Machine-learning estimates for materials that may not exist (not calculations)

## tetragonal Ta5Fe4Pd (space group P4/mmm, #123)
ML-DFT-r2SCAN results
αs (opaque sample): 39 %

## Y4Fe3In (space group C2/m)
ML-DFT-r2SCAN results
αs (opaque sample): 45 %

## Sr2RhPd3Bi4 (space group P-4m2)
ML-r2SCAN+rVV10 results
αs (opaque sample): 41 %

## tetragonal HfLaTeAu (space group P4mm, #99)
ML-DFT-r2SCAN results
αs (opaque sample): 51 %

## orthorhombic SrY5Al2 (space group Immm, #71)
ML-DFT-r2SCAN results
αs (opaque sample): 45 %

## orthorhombic Ba3Nd2Si4Ge6 (space group Imma, #74)
ML-DFT-r2SCAN results
αs (opaque sample): 47 %

## orthorhombic Ni5Ga2As (space group Cmmm, #65)
ML-DFT-r2SCAN results
αs (opaque sample): 40 %

## hexagonal W6CoSi2 (space group P-62m, #189)
ML-DFT-r2SCAN results
αs (opaque sample): 40 %

## rhombohedral Ca3CoGa10 (space group R-3, #148)
ML-DFT-r2SCAN results
αs (opaque sample): 34 %

## cubic Zn8In4Pd3PtO24 (space group Fm-3m, #225)
ML-r2SCAN+U results
αs (opaque sample): 79 %

## tetragonal Zn2Ge4Al5 (space group P4/nmm, #129)
ML-DFT-r2SCAN results
αs (opaque sample): 29 %

## rhombohedral CrRh2Au (space group R-3m, #166)
ML-DFT-r2SCAN results
αs (opaque sample): 29 %

## orthorhombic Sc5VRu6 (space group Cmmm, #65)
ML-DFT-r2SCAN results
αs (opaque sample): 42 %

## monoclinic LaSc8Si9Ru16 (space group C2/c, #15)
ML-DFT-r2SCAN results
αs (opaque sample): 49 %

## Nb2GeCuSb2 (space group P-4m2)
ML-DFT-r2SCAN results
αs (opaque sample): 51 %

## monoclinic Sr3In4Ge4 (space group C2/m, #12)
ML-DFT-r2SCAN results
αs (opaque sample): 44 %

## Zr3Zn3Cr6Ga7Mo5 (space group Cmme)
ML-DFT-r2SCAN results
αs (opaque sample): 42 %

## TaZr2Co2PdAl3 (space group Amm2)
ML-DFT-r2SCAN results
αs (opaque sample): 43 %

## cubic Mg2CuAu (space group Fm-3m, #225)
ML-DFT-r2SCAN results
αs (opaque sample): 18 %

## orthorhombic ZrTa2B4 (space group Immm, #71)
ML-DFT-r2SCAN results
αs (opaque sample): 44 %

## tetragonal IrRhSn4 (space group I4/mcm, #140)
ML-DFT-r2SCAN results
αs (opaque sample): 44 %

## monoclinic Ac4PtTe2Se (space group P2/m, #10)
ML-r2SCAN+rVV10 results
αs (opaque sample): 62 %

## trigonal FeTm3C4 (space group P-31m, #162)
ML-DFT-r2SCAN results
αs (opaque sample): 55 %

## tetragonal Sr2Pt3AuP4 (space group P-4m2, #115)
ML-DFT-r2SCAN results
αs (opaque sample): 46 %

## orthorhombic La3Cu2Ti (space group Cmmm, #65)
ML-DFT-r2SCAN results
αs (opaque sample): 38 %

## monoclinic Hf2Au9 (space group C2/m, #12)
ML-DFT-r2SCAN results
αs (opaque sample): 43 %

## cubic YV2Al20 (space group Fd-3m, #227)
ML-DFT-r2SCAN results
αs (opaque sample): 28 %

## rhombohedral half-doped lanthanum strontium manganite (space group R32, #155)
ML-r2SCAN+U results
αs (opaque sample): 68 %

## cubic AgSn3 (space group Pm-3m, #221)
ML-DFT-r2SCAN results
αs (opaque sample): 14 %

## orthorhombic VRu4Nb (space group Cmmm, #65)
ML-DFT-r2SCAN results
αs (opaque sample): 31 %

## Te3Pt4Bi4 (space group I-43m)
ML-DFT-r2SCAN results
αs (opaque sample): 45 %

## CrSn3Se6 (space group R3)
ML-r2SCAN+rVV10 results
αs (opaque sample): 62 %